Calculated results with some random noise added

1. SiC, Na interstitial with charge +1, 4H: approximate r2SCAN diffusion barrier (within the (0 0 1) plane) 2.71 eV
2. baddeleyite-type HfO2, complex of C at an O site and S substituting for O: approximate HSE06 (remark: a level of C_O–S_O may be missing) +1/0 thermodynamic level below the CBM 2.87 eV
3. wurtzite AlN, substitutional Ca on the Al site and S occupying one N site side by side: approximate HSE06 reaction energy gain for Ca_Al(0) + S_N(+1) → Ca_Al–S_N(+1) -0.24 eV
4. monoclinic ZrO2, nearest-neighbor pair of scandium at a zirconium site and substitutional carbon on the oxygen sublattice: approximate HSE06 (remark: C_O(+6) may not be converged) binding energy (positive if they attract) (C_O(+6) + Sc_Zr(-1) → C_O–Sc_Zr(+5)) 1.36 eV
5. wurtzite GaN (space group P63mc), Si on Ga's site next to interstitial N: approximate HSE06 binding energy of the complex formed via Si_Ga(+1) + N_i(+1) → Si_Ga–N_i(+2) -0.13 eV
6. diamond cubic Si (space group Fd-3m), Ga_Si-Ni_i pair: approximate HSE06 reaction energy gain for Ga_Si(-1) + Ni_i(0) → Ga_Si–Ni_i(-1) -0.09 eV
7. zinc-blende GaAs, carbon on the arsenic site beside arsenic substituting for gallium: approximate HSE06 neutral binding energy 1.29 eV
8. HfZrO4 (space group Pc), nearest-neighbor pair of W replacing a Hf atom and Al replacing a Zr atom, an ordered alloy: approximate HSE06 CBM-referenced depth of ε(+1/0) 2.01 eV
9. α-quartz SiO2 (space group P3221), Mg at a site normally held by Si with the Mg-on-Si substitution as its nearest neighbour: approximate HSE06 (remark: Mg_Si–Mg_Si can rearrange into a lower defect; the host may rearrange around Mg_Si(0)) fixed-charge binding energy (q = 0) 4.53 eV
10. hafnon, HfSiO4, N on O's site next to Si on Hf's site: approximate HSE06 (remark: N_O–Si_Hf(+5) may not be converged; N_O–Si_Hf(+4) may not be converged) transition level above valence band (+5/+4) 1.2 eV
11. β-Si3N4, V_Si vacancy: approximate HSE06 (remark: v_Si can rearrange into a lower defect) transition level above valence band (-2/-3) 2.83 eV
12. wurtzite BeO, +3 state of Cl substituting O and migrating via a O vacancy: approximate r2SCAN (remark: The guest and the vacancy have formal charges of one sign, so they may repel, and be kept together only by the definition) migration barrier (within the (0 0 1) plane) 2.52 eV
13. bixbyite Y2O3, V_O defect in the first coordination shell of Ge at a site normally held by Y: approximate HSE06 -1/-2 level below the conduction band minimum 1.26 eV
14. 2H-WSe2, complex of a vacancy on the Se site and a missing Se atom: approximate HSE06 binding energy for v_Se(-1) + v_Se(0) → v_Se–v_Se(-1) 1.1 eV
15. alpha-Al2O3, Ca occupying one Al site as a nearest neighbour of N occupying one O site: approximate HSE06 binding energy (attraction positive) for Ca_Al(-1) + N_O(+1) → Ca_Al–N_O(0) 1.05 eV
16. zinc-blende ZnS, interstitially diffusing W [0]: approximate r2SCAN (remark: The program warned of excitonic_instability at the lowest form or on the highest hop, so an electronic state may not be the lowest; At the highest saddle the closed shell isn't the lowest electronic state; If the spin changes on the way, to 4 unpaired electrons, the barrier in r2SCAN could be as low as 0.61 eV; If the spin changes on the way, to 4 unpaired electrons, the barrier in HSE06 could be as low as 0.64 eV; If the spin changes on the way, to 2 unpaired electrons, the barrier in r2SCAN in the smaller cell could be as low as 0.98 eV) kinetic barrier to long-range diffusion (in all three dimensions) 1.36 eV